Throughout this document, values are a machine-learned model's estimates of what the named functional would produce, not calculations or measurements. Some random noise has been added.

Next is Pb(001) deposited over 5.2e14 atoms/cm² of C on Ti-terminated 211 MAX-structured Ti2AlC(0001) (remark: this method has passed no lab check, and failed one on pairs that react), where ML-r2SCAN+rVV10 puts the work of adhesion (energy per area to part the interface into relaxed surfaces, leaving the impurity where the energy is lower) at 2.0 J/m^2.
The table lists the ML-r2SCAN+rVV10 relaxed work of separation for Ag(111) in contact with orthorhombic perovskite-structured LaInO3(010) across an interface containing N impurities at 7.9e14 cm⁻² (remark: this method failed a lab check: a work of adhesion's change between two substrates) as 0.7 J/m^2.
For the interfacial work of separation (both surfaces relaxed, impurity retained by the one that binds it more strongly) for the Cr(110)/VSi-terminated A15-structured V3Si(001) interface with 3.8 atoms of F per square nanometre (remark: this method has passed no lab check, and failed one on pairs that react), the ML-r2SCAN+rVV10 value is about 2.83 J/m^2.
The ML-r2SCAN meta-GGA relaxed film-substrate work of separation for Ba(110) in contact with bixbyite-structured Sc2O3(110) across an interface containing Mn at an areal density of 4.4 nm^-2 (remark: not checked against measurements) is 0.4 J/m^2.
In the ML-r2SCAN+rVV10 description of a layer of Ga(010) on a substrate of ζ-Fe2N-structured W2C(111) with a sheet density of 7.5e14 F atoms per cm² sandwiched between them (remark: this method has passed no lab check, and failed one on pairs that react), the interfacial work of separation is 1.2 J/m^2.
At the ML-r2SCAN meta-GGA level, the relaxed separation work for the In(101)/B-terminated aluminium diboride-structured MgB2(0001) boundary decorated with S impurities at 2.7e14 cm⁻² (remark: not checked against measurements) is 1.5 J/m^2.
